Surrogate-model predictions

Crystal	Case	Method	Remark	-3/-4 level relative to the VBM [eV]
monoclinic HfO2	C occupying one Hf site and W at a site normally held by Hf on neighbouring sites	estimated HSE06	shallow levels aren't counted	4.96